Estimates, from a fitted model

compound | ML-estimated C_12 [GPa]
Ge<sub>0.9</sub>Tl<sub>0.1</sub> 40
Tl<sub>2</sub>FeO<sub>4</sub> (thallium iron oxide) 76
Pt0.05Co0.95 160
BaCuGe<sub>4</sub>O<sub>10</sub> 70
VZn 90
Mo3As7 90
FMg 40
Ir-Co compound IrCo<sub>7</sub> 180
Zr<sub>0.39</sub>Sc<sub>0.61</sub>O<sub>1.9259</sub> (zirconium scandium oxide) 140
RhBr3 17
CsRbBr2 7.4
La-Cu compound LaCu 39
Mo<sub>3</sub>Sb<sub>6.5</sub>Te<sub>0.5</sub> [Im-3m] 75
Hg0.78Zn0.22O 44
Sr<sub>2</sub>Cd<sub>4</sub>Ga<sub>3</sub>P<sub>7</sub> (strontium cadmium gallium phosphide) 40
H<sub>1.5</sub>F<sub>0.5</sub> 2.0
C<sub>5</sub>Al<sub>6</sub> 120
La-Sc-Al compound La<sub>3</sub>ScAl<sub>3</sub> 37
Mn<sub>0.98</sub>Mg<sub>0.01</sub>Ca<sub>0.0098</sub>Ba<sub>0.0002</sub>CO<sub>3</sub> 90
BP<sub>0.21</sub>As<sub>0.79</sub> 73
Y-Ru compound YRu<sub>2</sub> 150
TaAg<sub>3</sub>Br<sub>8</sub> (tantalum silver bromide) 13
Sr<sub>2</sub>MnCl<sub>6</sub> (strontium manganese chloride) 21
Mo<sub>3</sub>Sb<sub>5.42</sub>Te<sub>1.58</sub> 73
Hf<sub>0.8</sub>Zr<sub>0.2</sub>N<sub>0.94</sub> (hafnium zirconium nitride) 120
Al-In compound Al<sub>0.0023</sub>In<sub>0.9977</sub> 32
RbAs<sub>4</sub>F<sub>13</sub> 9
CsAlS2 11
Zn<sub>0.422</sub>La<sub>0.413</sub>S<sub>0.94</sub>Sn<sub>0.06</sub> 45
Ti4Al5Ru2 90
CsSeF7 7.9
Eu-Mn-In compound EuMn<sub>5</sub>In 31